Machine-learning estimates, not calculations

At the surrogate r2SCAN+rVV10 level, a hexagonal MoC(11-20)/rhombohedral Ti2O3(0001) stack shows a work of separation of 2.92 J m⁻². At the surrogate r2SCAN+rVV10 level, the Ta(110)/Re-ended ReB2(0001) (rhenium diboride type) interface (remark: this method has passed no lab check, and failed one on pairs that react) shows a work of separation of 5.9 J m⁻². According to surrogate r2SCAN+rVV10, an orthorhombic WTe2(001)/cubic CoSi(110) stack has a work of separation of 0.62 J m⁻². At the surrogate r2SCAN+rVV10 level, a WC-type ZrTe(10-11)/cubic Li2Se(110) stack (remark: this method failed a lab check: work of separation) shows a work of separation of 0.81 J m⁻². According to surrogate r2SCAN+rVV10, a hexagonal Zr(10-11)/orthorhombic V2B3(010) stack has a work of separation of 5.12 J m⁻². At the surrogate r2SCAN+rVV10 level, Fd-3m ZrMo2(111) on Fm-3m Cu(100) shows a work of separation of 3.99 J m⁻². According to surrogate r2SCAN+rVV10, an orthorhombic Ag2GeS3(010)/zircon-type HfSiO4(100) stack has a work of separation of 0.44 J m⁻². According to surrogate r2SCAN+rVV10, a tetragonal WSi2(001)/trirutile MgSb2O6(100) stack (remark: this method failed a lab check: work of separation) has a work of separation of 2.83 J m⁻². According to surrogate r2SCAN+rVV10, a hexagonal YGa2(10-11)/tetragonal TaO2(100) stack has a work of separation of 1.25 J m⁻². At the surrogate r2SCAN+rVV10 level, an orthorhombic LaRh(010)/rhombohedral LaCuO2(01-12) stack (remark: this method failed a lab check: work of separation) shows a work of separation of 1.15 J m⁻². According to surrogate r2SCAN+rVV10, the Sc(0001)/YF3(111) (β-YF3 type) interface (remark: this method failed a lab check: a work of adhesion's change between two substrates) has a work of separation of 1.22 J m⁻². According to surrogate r2SCAN+rVV10, an orthorhombic CuSe2(010)/trigonal TiS2(0001) stack (remark: this method failed a lab check: work of separation) has a work of separation of 0.32 J m⁻².